Crystal & Symmetry & Functional & Remark & Result \\
\hline
Au$_3$Cu$_2$GaPt$_2$ & Immm & ML-r2SCAN, from the Fermi surface & - & mean plasma frequency 6.0 eV \\
amorphous W63B37 oxynitride with 10% N & - & ML-r2SCAN meta-GGA & a learned potential made the glass & static dielectric constant 9 \\